Machine-learning estimates, not calculations

Compound & Theory & Remark & Work of separation [J/m²] \\
\hline
cobalt(10$\bar{1}$1) [P6$_3$/mmc]/chromium nitride (100) [Fm$\bar{3}$m] & ML-estimated r2SCAN+rVV10 & this method failed a lab check: work of separation & 2.2 \\
I4/mcm W2B(001) on I4/mmm Pt2Si(112) & ML-estimated r2SCAN+rVV10 & - & 4.6 \\
technetium(10$\bar{1}$0) [P6$_3$/mmc]/yttrium disilicide (103) [I4$_1$/amd] & ML-estimated r2SCAN+rVV10 & - & 3.6 \\
thorium(111) [Fm$\bar{3}$m]/copper(111) [Fm$\bar{3}$m] & ML-estimated r2SCAN+rVV10 & - & 3 \\
nickel monoaluminide (111) [Pm$\bar{3}$m]/copper(I) iodide (10$\bar{1}$0) [P6$_3$mc] & ML-estimated r2SCAN+rVV10 & this method failed a lab check: work of separation & 1.7 \\
Zr$_2$N$_2$S(0001) [P6$_3$/mmc]/tin disulfide (0001) [P$\bar{3}$m1] & ML-estimated r2SCAN+rVV10 & - & 0.7 \\
Nb$_3$Pt(110) [Pm$\bar{3}$n]/lead selenide (110) [Fm$\bar{3}$m] & ML-estimated r2SCAN+rVV10 & this method failed a lab check: work of separation & 2.5 \\
palladium(110) [Fm$\bar{3}$m]/niobium(100) [Im$\bar{3}$m] & ML-estimated r2SCAN+rVV10 & - & 4.9 \\
thallium hexachloroplatinate (110) [Fm$\bar{3}$m]/barium hydride iodide (001) [P4/nmm] & ML-estimated r2SCAN+rVV10 & - & 0.3 \\
Mo$_3$B$_2$(100) [P4/mbm]/tantalum nitride (10$\bar{1}$1) [P$\bar{6}$m2] & ML-estimated r2SCAN+rVV10 & - & 4.7 \\
tungsten carbide (10$\bar{1}$1) [P$\bar{6}$m2]/gold(110) [Fm$\bar{3}$m] & ML-estimated r2SCAN+rVV10 & - & 3.2 \\
Co$_2$MnGa(110) [Fm$\bar{3}$m]/strontium selenide (100) [Fm$\bar{3}$m] & ML-estimated r2SCAN+rVV10 & this method failed a lab check: work of separation & 1 \\